A fitted model's guesses:

We ran ML-r2SCAN+rVV10 on Cs<sub>2</sub>CdBr<sub>3</sub>Cl (Immm, no. 71) and found that its VB1–VB2 splitting is 0.02 eV.
We ran ML-r2SCAN+rVV10 on C<sub>6</sub>H<sub>8</sub>FNO<sub>2</sub> (P-1, no. 2) and found that its VB1–VB2 splitting is 0.05 eV.
We ran ML-DFT-r2SCAN on Ag<sub>2</sub>NiHfSe<sub>4</sub> (I-42m, no. 121) and found that its VB1–VB2 splitting is 0.07 eV.
When Sr2YScTe5 (P1) is calculated with ML-r2SCAN+rVV10, the VB1–VB2 splitting is 0.06 eV.